ML-DFT-r2SCAN gives rhombohedral NiSn(BO3)2 (space group R-3, rhombohedral) a bulk modulus of 175 GPa.
ML-DFT-r2SCAN gives ThVN3 (space group R3c) a bulk modulus of 181 GPa.
ML-DFT-r2SCAN gives ScNbNi4Al2 (space group P4/mmm) a bulk modulus of 167 GPa.
ML-DFT-r2SCAN predicts that tetragonal Ca2CoOsSi2 (space group P-4m2, tetragonal) has a bulk modulus of 65 GPa.
ML-r²SCAN+rVV10 gives In3AsS6 (space group P-1) a bulk modulus of 36.6 GPa.
ML-r²SCAN+rVV10 predicts that rhombohedral Sb2SiSe4 (space group R3m, rhombohedral) has a bulk modulus of 37.0 GPa.
ML-DFT-r2SCAN predicts that AgPdIn2Te4 (space group I-42m) has a bulk modulus of 47.6 GPa.
ML-r²SCAN+U gives CuPdO3 (space group C2/m) a bulk modulus of 147 GPa.
ML-r²SCAN+D4 predicts that tetragonal Ba11Hf3Ga2Au2 (space group P4/nmm, tetragonal) has a bulk modulus of 17.7 GPa.
ML-r²SCAN+U predicts that Ba3AlMo2O9 (space group P-3m1) has a bulk modulus of 174 GPa.
ML-DFT-r2SCAN predicts that ZnLa4ON4 (space group P3m1) has a bulk modulus of 120 GPa.
ML-DFT-PBEsol predicts that Hf6ReCo5 (space group Cmmm) has a bulk modulus of 175 GPa.
ML-DFT-r2SCAN gives hexagonal CaIr6Ge4 (space group P-6m2, hexagonal) a bulk modulus of 224 GPa.
ML-DFT-r2SCAN predicts that hexagonal YNiGa (space group P63/mmc, hexagonal) has a bulk modulus of 95 GPa.
ML-DFT-r2SCAN gives monoclinic Co3BC (space group P2/m, monoclinic) a bulk modulus of 256 GPa.
ML-DFT-r2SCAN gives Li6SeO6 (space group R-3) a bulk modulus of 86 GPa.